Ba2AmTiO6 (P4/mmm, No. 123), single Ba ↔ Ti site swap, charge: 0 | ML-r²SCAN | formation energy of a close antisite pair 5.48 eV
Zr2ScBi12C9 (C2/m, No. 12), single C ↔ Bi site swap, charge: 0 | ML-r²SCAN | formation energy of a close antisite pair 3.99 eV
CuSbAs2 (I-42d), As and Sb on each other's sites, charge: 0 | ML-r2SCAN+rVV10 | formation energy of a close antisite pair 0.21 eV
Pd2PtAl (Fmmm, No. 69), single Pt ↔ Al site swap, charge: 0 | ML-r²SCAN | formation energy of a close antisite pair 1.31 eV
SrAgP (P63/mmc, No. 194), single P ↔ Ag site swap, charge: 0 | ML-r²SCAN | formation energy of a close antisite pair 2.32 eV
ThWGe2 (Pnma, No. 62), single W ↔ Ge site swap, charge: 0 | ML-r²SCAN | formation energy of a close antisite pair 2.68 eV
CaRhPtSi2 (I-4m2), Rh and Ca on each other's sites, charge: 0 | ML-r²SCAN | formation energy of a close antisite pair 3.95 eV
Na4RuO4 (P-1, No. 2), single Na ↔ Ru site swap, charge: 0 | ML-r²SCAN | formation energy of a close antisite pair 2.37 eV
ordered ZnTe0.5Se0.5 (P3m1, No. 156), single Te ↔ Zn site swap, charge: 0 | ML-r2SCAN+rVV10 | formation energy of a close antisite pair 4.82 eV
SrNi4Zn8 (I4/mmm, No. 139), single Ni ↔ Zn site swap, charge: 0 | ML-r²SCAN | formation energy of a close antisite pair 0.26 eV
Sr2PtSi3 (P6/mmm, No. 191), single Pt ↔ Si site swap, charge: 0 | ML-r²SCAN | formation energy of a close antisite pair 0.98 eV
In2AlN3 (P63mc), In and Al on each other's sites, charge: 0 | ML-r²SCAN | formation energy of a close antisite pair -0.38 eV
LaAgSiO4 (P4/nmm), Ag and La on each other's sites, charge: 0 | ML-r²SCAN | formation energy of a close antisite pair 1.90 eV
Ni2SiO4 (Cmc21), Ni and Si on each other's sites, charge: 0 | ML-r²SCAN | formation energy of a close antisite pair 2.04 eV
Al4ZnGa3 (I4/mmm, No. 139), single Ga ↔ Zn site swap, charge: 0 | ML-r²SCAN | formation energy of a close antisite pair -0.07 eV
BaMgGaSn2 (I-4m2), Sn and Ba on each other's sites, charge: 0 | ML-r²SCAN | formation energy of a close antisite pair 2.34 eV
Ca2PaPuO8 (Cmmm, No. 65), single Pa ↔ Pu site swap, charge: 0 | ML-r²SCAN | formation energy of a close antisite pair 0.47 eV
YScIn4NiRh (P42/mmc, No. 131), single In ↔ Ni site swap, charge: 0 | ML-r²SCAN | formation energy of a close antisite pair 1.45 eV
In2O5 (C2/m, No. 12), single In ↔ O site swap, charge: 0 | ML-r2SCAN+rVV10 | formation energy of a close antisite pair 4.31 eV
CoPd2Au2 (I4/mmm, No. 139), single Co ↔ Au site swap, charge: 0 | ML-r²SCAN | formation energy of a close antisite pair 0.42 eV
Mn3Ge (I4mm, No. 107), single Ge ↔ Mn site swap, charge: 0 | ML-r²SCAN | formation energy of a close antisite pair 1.28 eV
YInAl (P63/mmc), Al and In on each other's sites, charge: 0 | ML-r²SCAN | formation energy of a close antisite pair 0.15 eV
La2Mg2Ni15 (R-3m, No. 166), single La ↔ Ni site swap, charge: 0 | ML-r²SCAN | formation energy of a close antisite pair 2.94 eV
Zr15TaO32 (P1, No. 1), single Ta ↔ Zr site swap, charge: 0 | ML-r²SCAN | formation energy of a close antisite pair -0.35 eV